Machine-learning estimates, not calculations

With ML-estimated r2SCAN+rVV10, we obtain for Pt(001) on top of M′-fergusonite-structured YTaO4(−111) (remark: this method failed a lab check: a work of adhesion's change between two substrates) an ideal work of separation of 1.1 J m-2.
With ML-estimated r2SCAN+rVV10, we obtain for the pyrochlore Gd2Ti2O7(110)/orthorhombic GdAlO3(100) interface an ideal work of separation of 1.3 J m-2.
Calculations on Imm2 Cu2GeTe3(010) on Fm-3m HfO2(110) with ML-estimated r2SCAN+rVV10 (remark: this method failed a lab check: work of separation) yield an ideal work of separation of 0.5 J m-2.
With ML-estimated r2SCAN+rVV10, we obtain for Pm-3n Mo3Ga(110) on I4/mmm Sr4P2O(001) (remark: this method failed a lab check: work of separation) an ideal work of separation of 2 J m-2.
Calculations on the half-Heusler NbFeSb(100)/tetragonal AgGaS2(101) interface with ML-estimated r2SCAN+rVV10 yield an ideal work of separation of 1.8 J m-2.
Calculations on the monoclinic SrBi2O4(100)/cubic Ca3BiN(110) interface with ML-estimated r2SCAN+rVV10 yield an ideal work of separation of 0.6 J m-2.
Calculations on the α2-Ti3Al(0001)/GaSe(0001) [P63/mmc] interface with ML-estimated r2SCAN+rVV10 (remark: this method failed a lab check: work of separation) yield an ideal work of separation of 1.2 J m-2.
With ML-estimated r2SCAN+rVV10, we obtain for Rh(001) on top of Sn-terminated 211 MAX-structured Ti2SnC(0001) (remark: this method has passed no lab check, and failed one on pairs that react) an ideal work of separation of 4.3 J m-2.
With ML-estimated r2SCAN+rVV10, we obtain for the cubic Mo3Ge(100)/cubic RuSi(110) interface (remark: this method failed a lab check: work of separation) an ideal work of separation of 4.3 J m-2.
Calculations on the β-Ta2N(10-10)/tetragonal Ba3SiO5(112) interface with ML-estimated r2SCAN+rVV10 (remark: this method failed a lab check: work of separation) yield an ideal work of separation of 1.1 J m-2.
Calculations on the trigonal TiSe2(0001)/tetragonal Sn(100) interface with ML-estimated r2SCAN+rVV10 yield an ideal work of separation of 0.5 J m-2.
Calculations on the tetragonal BaNb4O6(001)/tetragonal Ba3TiS5(001) interface with ML-estimated r2SCAN+rVV10 (remark: this method failed a lab check: work of separation) yield an ideal work of separation of 0.9 J m-2.